ML estimates for known or invented materials (not calculations)

ML-r2SCAN on a learned potential's paths gives Ti<sub>i</sub> diffusion in TiCu<sub>5</sub> (space group F-43m) (path: the easiest) a migration energy of 0.77 eV.

ML-r²SCAN predicts that PdPt<sub>9</sub>Sn<sub>2</sub> (space group P4/mmm) has an intrinsic resistivity at 300 K of 39.8 μΩ cm.

ML-r²SCAN predicts that a pair of Ni_S and S_Ni antisite defects in Ni<sub>4</sub>S (space group P-42<sub>1</sub>c) (charge: 0) has an energy required to interchange two atoms on nearby lattice sites of 2.39 eV.

ML-r2SCAN+rVV10 predicts that a (103)-oriented surface of Rb<sub>2</sub>BiCl<sub>5</sub> (space group I4mm) has an E<sub>surf</sub> of 0.21 J m⁻².

ML-r²SCAN predicts that BaCu<sub>4</sub>N<sub>2</sub> (space group Pnnm) has a bulk modulus of 82 GPa.

ML-r2SCAN+rVV10 gives HfP<sub>2</sub>Se<sub>6</sub> (space group P4<sub>2</sub>/m) a hole eff. mass of 1.16 m_0.

ML-r²SCAN predicts that neutral V<sub>Ni</sub> in NiPt<sub>2</sub>Be<sub>3</sub> (space group P-3m1) (Ni-rich) has a defect formation energy of 0.86 eV.

ML-r²SCAN gives Sc<sub>2</sub>VB<sub>2</sub>IrRu<sub>6</sub> (space group P4<sub>2</sub>/mmc) a bulk modulus of 254 GPa.